Machine-learning estimates, not calculations

Formula  Symmetry  System  Functional  Result
CaF2  Fm-3m  Sb in place of one Ca atom beside a Mg_Ca substitution  ML-estimated HSE06  binding energy (positive if they attract) (Mg_Ca(0) + Sb_Ca(+1) → Mg_Ca–Sb_Ca(+1)) 0.16 eV
diamond cubic Si  Fd-3m  P on Si's site next to interstitial H  ML-predicted HSE06  binding energy with pair and constituents neutral 1.45 eV
zinc-blende InP  -  In vacancy next to an interstitial Cl atom  ML-HSE06  binding energy in the neutral charge state 2.22 eV
SiGe, ordered as zinc blende (the real alloy is random)  -  bismuth at a germanium site next to the silicon vacancy  surrogate HSE06  binding energy for Bi_Ge(+1) + v_Si(-2) → Bi_Ge–v_Si(-1) 1.65 eV